| formula | symmetry | system | functional | remark | result |
|---|---|---|---|---|---|
| Mg8SnBi2 | C2/m | - | ML-r²SCAN | - | plasma frequency 4.6 eV |
| P4FeO8 (10-1) | P-1 | from the bulk band edges | ML-HSE06 | - | ionization potential 6.1 eV |
| K2TlNbSe4 | I-42m | - | ML-r2SCAN+rVV10 | - | hole mass 1.1 m_e |
| Rb3BAs2 | C2/c | arsenic vacancy, in the growth that favours it most | ML-r2SCAN with HSE06 band edges | further charges may be stable | formation energy with Fermi level in mid gap 1.6 eV |
| 1L-h-BN supported on Ru(10-10) | - | - | ML-r2SCAN+rVV10 | - | unrelaxed work of separation 0.7 J/m² |
| Al4La6O15 | R3 | - | ML-r²SCAN | without LO-TO splitting | highest zone-center phonon 802 cm-1 |
| junction between In0.5Ga0.5As0.5625P0.4375 and In0.4375Al0.3125Ga0.25P, pseudomorphic on AlAs0.9375Sb0.0625(001) | - | - | ML-HSE06 with spin–orbit coupling | this method failed a lab check | electron barrier from the first layer into the second 0.4 eV |
| Ca6ZnSi18Pd34 | R-3m | - | ML-r²SCAN | - | plasma frequency 3.0 eV |